These calculated values have been blurred a little, so none is exact

Task: estimate the approximate HSE06 result for Zr on Hf's site next to interstitial Li in monoclinic HfO2 (remark: some electrons of Zr_Hf–Li_i(-1) may be the host's own; some electrons of Li_i(-1) may be the host's own).
Answer: stabilization energy of the pair in Zr_Hf(0) + Li_i(-1) → Zr_Hf–Li_i(-1) 0.04 eV